Source of all values: a machine-learned model estimating the named method's output, not calculations or measurements. Some random noise has been added.

Going by ML-estimated HSE06, the binding energy (positive if they attract) (between neutral defects) for Ca on In's site next to Sb on P's site in zinc-blende InP (F-43m) should be 0.43 eV.
Note that the ML-estimated HSE06 association energy for neutral defects (positive = bound) for a nearest-neighbor Ni_Al–C_i pair in alpha-aluminum(III) oxide (R-3c, rhombohedral) is about 2.1 eV.
For As on N's site next to interstitial Ta in BN (F-43m), the Eb (energy cost of separating the pair) for neutral pair from neutral constituents expected from ML-estimated HSE06 is about 0.51 eV.
The ML-estimated HSE06 functional places the association energy (neutral pair from neutral constituents, energy cost of separating the pair) for a sulfur substitutional on oxygen complexed with nickel in an interstitial position in hafnon (HfSiO$_4$) at 0.60 eV.
If you need the E$_{b}$ (neutral defects, positive = bound) for a H–Te defect pair ($\mathrm{H_{i}}$–$\mathrm{Te_{O}}$) in tetragonal SnO, ML-estimated HSE06 gives about -0.19 eV.
Note that the ML-estimated HSE06 E$_b$ for neutral pair from neutral constituents (energy released on pairing) for the Ru–vacancy complex ($\mathrm{Ru_{Sr}}$–$\mathrm{V_{Ti}}$) in antiferrodistortive SrTiO$_3$ is about 3.78 eV.
Question: For O substituting for Te paired with an interstitial Cu atom in cubic zinc telluride (ZnTe) (F-43m), what is the binding energy (positive if they attract) (between neutral defects) in ML-estimated HSE06? Answer: -0.1 eV.
What does ML-estimated HSE06 give for the binding energy (positive if they attract) (between neutral defects) of interstitial B next to interstitial Na in wurtzite GaN (P63mc)? 1.2 eV.
Turning to a P atom occupying an O lattice site next to the H interstitial in o-hafnium oxide (Pca2₁, No. 29), the ML-estimated HSE06 E_bind (positive if bound) for neutral defects amounts to 2.66 eV.
